Surrogate-model predictions

crystal  functional  remark  interfacial work of separation [J m⁻²]
hexagonal LaZn5(10-10)/TaN(10-10) [P-6m2] interface  ML-r2SCAN+rVV10  -  2.21
rhombohedral KNdS2(10-14)/rhombohedral BaTiO3(11-20) interface  ML-r2SCAN+rVV10  -  0.86
Cmcm Pd3Te2(110) on Fm-3m Mg2Si(111)  ML-r2SCAN+rVV10  this method failed a lab check: work of separation  1.63
Pm-3m BaNbO3(110) on I41/amd ScVO4(101)  ML-r2SCAN+rVV10  this method failed a lab check: work of separation  1.51
I4/m Ta4N5(100) on Fm-3m PbS(100)  ML-r2SCAN+rVV10  this method failed a lab check: work of separation  1.75
orthorhombic KAs(001)/monoclinic HfO2(11-1) interface  ML-r2SCAN+rVV10  -  0.5
tetragonal MoSi2(001)/rhombohedral Y6WO12(01-12) interface  ML-r2SCAN+rVV10  this method failed a lab check: work of separation  1.45
P42/mnm TiO2(100) on I4/mmm Ca4Bi2O(001)  ML-r2SCAN+rVV10  -  0.97
I4/mmm Mn2Au(001) on Fd-3m Lu2Ti2O7(100)  ML-r2SCAN+rVV10  this method failed a lab check: work of separation  1.41
hexagonal Mo2GaC(10-12)/t-HfO2(101) interface  ML-r2SCAN+rVV10  this method failed a lab check: work of separation  1.33
L12 ScRh3(100)/D03 Fe3Si(100) interface  ML-r2SCAN+rVV10  -  6.17
α-GaF3(10-14)/α-NaFeO2-type KBiS2(11-20) interface  ML-r2SCAN+rVV10  -  0.83
cubic V3Sn(100)/cubic ZrRu(100) interface  ML-r2SCAN+rVV10  -  4.59
cubic Nb3Al2C(100)/monoclinic Ta2Se3(10-1) interface  ML-r2SCAN+rVV10  -  1.44
Im-3m V(100) on P6/mmm LaGa2(10-12)  ML-r2SCAN+rVV10  -  3.5
orthorhombic Sr3GeO(100)/cubic Cs2PbCl6(110) interface  ML-r2SCAN+rVV10  -  1.78